Estimates, from a fitted model

fwiw the ML-estimated a-axis lattice constant of B4 La1 Rh4 (P42/nmc) is 5.636 Angstrom
zinc terbium selenide (ZnTb2Se4) (Fd-3m)'s ML-estimated lattice parameter a is 10.04 Å.
The room-temperature ML-estimated a-axis length of manganese gallium hydride (MnGa2H8) (I41/acd) comes to 1.152 nm.